Estimated by a model fitted to DFT

compound & symmetry & system & method & remark & result \\
\hline
diamond-cubic Ge & Fd-3m & S on Ge's site next to interstitial N & surrogate HSE06 & shallow levels aren't counted & (+/0) defect level below the bottom of the conduction band 0.21 eV \\
α-quartz silicon(IV) oxide & P3$_{2}$21 & defect pair of an O vacancy defect and a Ca atom occupying a Si lattice site & ML-HSE06 & shallow levels aren't counted & (0/-) defect level below the bottom of the conduction band 3.1 eV \\